Estimated by a model fitted to DFT

1. β-Ga2O3 (C2/m), N on O's site next to Te on O's site: surrogate HSE06 (remark: shallow levels aren't counted) (+5/+4) charge transition level below the CBM 3.66 eV
2. Si2N2O (Cmc21), As on N's site next to C on Si's site: ML-predicted HSE06 (remark: shallow levels aren't counted) (0/−2) charge transition level below the CBM 1.48 eV
3. θ-Al2O3, molybdenum substituting for aluminum next to carbon substituting for aluminum (Mo_Al–C_Al): surrogate HSE06 (remark: shallow levels aren't counted) (+2/+1) charge transition level below the CBM 3.25 eV
4. polar orthorhombic HfO2 (Pca21, #29), lanthanum substituting for hafnium next to barium substituting for hafnium (La_Hf–Ba_Hf): ML-predicted HSE06 (remark: shallow levels aren't counted) (+1/0) charge transition level below the CBM 5.43 eV
5. cubic AlAs, oxygen at an interstitial site next to manganese at an interstitial site (O_i–Mn_i): ML-HSE06 (remark: shallow levels aren't counted) (+2/+1) charge transition level below the CBM 1.65 eV
6. C-type Sc2O3, carbon at an interstitial site next to tellurium substituting for oxygen (C_i–Te_O): surrogate HSE06 (remark: shallow levels aren't counted) (+4/+2) charge transition level below the CBM 3.26 eV
7. Ge-I, cobalt at an interstitial site next to cobalt at an interstitial site (Co_i–Co_i): ML-HSE06 (remark: shallow levels aren't counted) (+2/0) charge transition level below the CBM 0.09 eV
8. zinc-blende InP (F-43m, #216), lithium substituting for indium next to lanthanum substituting for indium (Li_In–La_In): ML-HSE06 (remark: shallow levels aren't counted) (0/−1) charge transition level below the CBM 1.09 eV
9. α-quartz SiO2 (P3221, #154), tin substituting for silicon next to silver substituting for silicon (Sn_Si–Ag_Si): estimated HSE06 (remark: shallow levels aren't counted) (−1/−2) charge transition level below the CBM 4.36 eV
10. β-Si3N4 (P63/m), C on N's site next to Mn on Si's site: ML-predicted HSE06 (remark: shallow levels aren't counted) (+2/+1) charge transition level below the CBM 5.38 eV
11. wurtzite GaN (P63mc, #186), copper at an interstitial site next to arsenic substituting for nitrogen (Cu_i–As_N): surrogate HSE06 (remark: shallow levels aren't counted) (+1/−1) charge transition level below the CBM 0.16 eV
12. bixbyite In2O3 (Ia-3, #206), potassium at an interstitial site next to gallium substituting for oxygen (K_i–Ga_O): ML-predicted HSE06 (remark: shallow levels aren't counted) (+4/+2) charge transition level below the CBM 1.02 eV
13. monoclinic ZrO2, carbon at an interstitial site next to fluorine substituting for oxygen (C_i–F_O): surrogate HSE06 (remark: shallow levels aren't counted) (+5/+2) charge transition level below the CBM 2.62 eV
14. 2H-WS2 (P63/mmc, #194), tantalum substituting for tungsten next to magnesium substituting for tungsten (Ta_W–Mg_W): ML-predicted HSE06 (remark: shallow levels aren't counted) (0/−1) charge transition level below the CBM 1.39 eV
15. cubic Y2O3 (Ia-3, #206), cobalt at an interstitial site next to cobalt at an interstitial site (Co_i–Co_i): ML-estimated HSE06 (remark: shallow levels aren't counted) (0/−1) charge transition level below the CBM 0.57 eV
16. 4H-SiC, molybdenum substituting for carbon next to boron substituting for silicon (Mo_C–B_Si): surrogate HSE06 (remark: shallow levels aren't counted) (0/−1) charge transition level below the CBM 0.45 eV